1. ZnNi2F6 (P42/mnm): ML-r²SCAN predicted bandgap energy 3.43 eV
2. Fe11GaY (Pmn21): ML-r²SCAN predicted bandgap energy 0.00 eV